{"compound": "film of LaRh (010) on SiGe (110)", "method": "ML-r2SCAN+rVV10 with HSE06 band edges", "remark": "this method failed a lab check", "electron barrier [eV]": 0.83}
{"compound": "film of Mo₃Si (110) on tetragonal BaTiO₃ (110)", "method": "ML-r2SCAN+rVV10 with HSE06 band edges", "remark": "this method failed a lab check", "electron barrier [eV]": 0.02}
{"compound": "Cmcm YGe3(010) on Fm-3m RbF(100)", "method": "ML-r2SCAN+rVV10 with HSE06 band edges", "remark": "this method failed a lab check", "electron barrier [eV]": 0.27}
{"compound": "P6/mmm ThNi2(10-10) on P-4m2 AlInP2(100) [zincblende (110)]", "method": "ML-r2SCAN+rVV10 with HSE06 band edges", "remark": "this method failed a lab check", "electron barrier [eV]": 0.98}
{"compound": "film of PdTe (101̄1) on CsPbF₃ (100)", "method": "ML-r2SCAN+rVV10 with HSE06 band edges", "remark": "this method failed a lab check", "electron barrier [eV]": 2.27}
{"compound": "film of TiSi (001) on SiC₂N₄ (110)", "method": "ML-r2SCAN+rVV10 with HSE06 band edges", "remark": "this method failed a lab check", "electron barrier [eV]": 2.72}
{"compound": "P21/m MoTe2(001) on C2/m CuNbO3(021)", "method": "ML-r2SCAN+rVV10 with HSE06 band edges", "remark": "this method failed a lab check", "electron barrier [eV]": 0.66}
{"compound": "film of tetragonal YSi₂ (101) on CaGeN₂ (001)", "method": "ML-r2SCAN+rVV10 with HSE06 band edges", "remark": "this method failed a lab check", "electron barrier [eV]": 2.05}
{"compound": "film of PaAs (100) on Dy₂O₃ (110)", "method": "ML-r2SCAN+rVV10 with HSE06 band edges", "remark": "this method failed a lab check; 4f levels left out", "electron barrier [eV]": 1.14}
{"compound": "film of Dy (101̄0) on Ba₂ZnO₃ (001)", "method": "ML-r2SCAN+rVV10 with HSE06 band edges", "remark": "this method failed a lab check; 4f levels left out", "electron barrier [eV]": 0.48}
{"compound": "film of PdGa (100) on Dy₂O₂Te (101)", "method": "ML-r2SCAN+rVV10 with HSE06 band edges", "remark": "this method failed a lab check; 4f levels left out", "electron barrier [eV]": 1.02}
{"compound": "film of Re (101̄1) on rhombohedral GeTe (112̄0)", "method": "ML-r2SCAN+rVV10 with HSE06 band edges", "remark": "this method failed a lab check", "electron barrier [eV]": 0.48}
{"compound": "Fm-3m Al(111) on P21/c ZrO2(110), fit 2", "method": "ML-r2SCAN+rVV10 with HSE06 band edges", "remark": "this method failed a lab check", "electron barrier [eV]": 0.98}
{"compound": "film of CuAu (101) on GaP (110)", "method": "ML-r2SCAN+rVV10 with HSE06 band edges", "remark": "this method failed a lab check", "electron barrier [eV]": 1.28}
{"compound": "Pm-3m LaPd3(111) on Cmme Pb2OClF(001), fit 4", "method": "ML-r2SCAN+rVV10 with HSE06 band edges", "remark": "this method failed a lab check", "electron barrier [eV]": 0.50}
{"compound": "film of Rh (110) on cubic C (110), lattice match 2", "method": "ML-r2SCAN+rVV10 with HSE06 band edges", "remark": "this method failed a lab check", "electron barrier [eV]": 4.23}